Machine-learning estimates, not calculations

Calculations on TiN(001) on MoSi2(110) (molybdenum disilicide structure) with ML-estimated r²SCAN+rVV10 (remark: this method has passed no lab check, and failed one on pairs that react) yield a work of separation of 1.95 J m-2. With ML-estimated r²SCAN+rVV10, we obtain for hexagonal Al5C3N (0001) covered by trigonal Ba5Nb4O15 (0001) a work of separation of 0.75 J m-2. Calculations on monoclinic Pt6Si5 (001) covered by cubic ZrC (100) with ML-estimated r²SCAN+rVV10 yield a work of separation of 2.62 J m-2. With ML-estimated r²SCAN+rVV10, we obtain for Sn(100) on YTaO4(−111) (M′-fergusonite structure) (remark: this method failed a lab check: a work of adhesion's change between two substrates) a work of separation of 0.4 J m-2. Calculations on HfO2 (001) (Pbca) covered by tetragonal Mo5Si3 (100) with ML-estimated r²SCAN+rVV10 (remark: this method failed a lab check: work of separation) yield a work of separation of 2.04 J m-2. With ML-estimated r²SCAN+rVV10, we obtain for orthorhombic Sc2S3 (001) covered by orthorhombic YSi (001) (remark: this method failed a lab check: work of separation) a work of separation of 1.5 J m-2. Calculations on cubic AlAs (100) covered by hexagonal TaSi2 (0001) with ML-estimated r²SCAN+rVV10 (remark: this method failed a lab check: work of separation) yield a work of separation of 2.03 J m-2. Calculations on rhombohedral TlBiS2 (0001) covered by cubic InAs (111)A with ML-estimated r²SCAN+rVV10 yield a work of separation of 0.29 J m-2. Calculations on Pm-3m YbHg(100) on I-42d MgGeAs2(100) with ML-estimated r²SCAN+rVV10 (remark: this method failed a lab check: work of separation) yield a work of separation of 2.51 J m-2. Calculations on Pm-3m YPd3(111) on Im-3m Na(110) with ML-estimated r²SCAN+rVV10 yield a work of separation of 1.4 J m-2. Calculations on tetragonal Bi2OS2 (001) covered by tetragonal Mg2NF (001) with ML-estimated r²SCAN+rVV10 yield a work of separation of 0.77 J m-2. With ML-estimated r²SCAN+rVV10, we obtain for cubic NiAl (110) covered by cubic PtAl (110) a work of separation of 3.42 J m-2. With ML-estimated r²SCAN+rVV10, we obtain for tetragonal KInTe2 (100) covered by trigonal BaMg2P2 (0001) a work of separation of 0.41 J m-2. With ML-estimated r²SCAN+rVV10, we obtain for tetragonal V5Si3 (100) covered by hexagonal YbSi2 (11-21) a work of separation of 3.9 J m-2. Calculations on tetragonal ZnGa2S4 (100) covered by monoclinic Ta2Te3 (20-1) with ML-estimated r²SCAN+rVV10 (remark: this method failed a lab check: work of separation) yield a work of separation of 0.21 J m-2. Calculations on cubic K2O (110) covered by monoclinic Ca3WO6 (010) with ML-estimated r²SCAN+rVV10 yield a work of separation of 1.27 J m-2. Calculations on Pm-3m LaPb3(100) on P63/mmc Sr(10-10) with ML-estimated r²SCAN+rVV10 yield a work of separation of 1.43 J m-2. With ML-estimated r²SCAN+rVV10, we obtain for trigonal BeF2 (10-11) covered by cubic TmIn3 (110) (remark: this method failed a lab check: work of separation) a work of separation of 0.99 J m-2. Calculations on cubic Pd (110) covered by tetragonal Y2BiO2 (101) with ML-estimated r²SCAN+rVV10 yield a work of separation of 2.41 J m-2. With ML-estimated r²SCAN+rVV10, we obtain for R-3m PtCoO2(11-20) on C2/m CuNbO3(110) (remark: this method failed a lab check: work of separation) a work of separation of 1.63 J m-2. Calculations on P-3m1 BaMg2As2(10-11) on P-3m1 CaCd2Sb2(10-11) with ML-estimated r²SCAN+rVV10 yield a work of separation of 1.07 J m-2. With ML-estimated r²SCAN+rVV10, we obtain for orthorhombic Al4CO4 (010) covered by cubic Li (110) (remark: this method failed a lab check: work of separation) a work of separation of 1.14 J m-2. Calculations on P63/mmc Zr3Al3C5(0001) on Fm-3m Al(110) with ML-estimated r²SCAN+rVV10 yield a work of separation of 1.91 J m-2. Calculations on trigonal La2O2S (01-11) covered by cubic CoAl (100) with ML-estimated r²SCAN+rVV10 (remark: this method failed a lab check: work of separation) yield a work of separation of 2.21 J m-2.